formula, symmetry, method, remark, result
lead metastannate/potassium tantalate heterojunction on a (001) BaSnO₃ substrate, -, an ML model of a dielectric-dependent hybrid+SOC, this method failed a lab check, hole barrier from the first layer into the second 0.3 eV
YGeTe₃, P3̄1c, ML-r²SCAN+rVV10, -, mean lattice thermal conductivity with one isotope of each element at 300 K by the Boltzmann equation in r2SCAN 2.8 W/(m K)
titanium diselenide (0001) [P3̄m1]/HgCdO₂ (111̄) [C2/m] interface, -, ML-r²SCAN+rVV10, this method failed a lab check, work of separation 0.4 J/m²
In₀.₄₃₇₅Ga₀.₅₆₂₅As/AlP₀.₃₇₅Sb₀.₆₂₅ heterojunction on a (001) GaSb substrate, -, ML-HSE06+SOC, this method failed a lab check, electron barrier from the first layer into the second 0.8 eV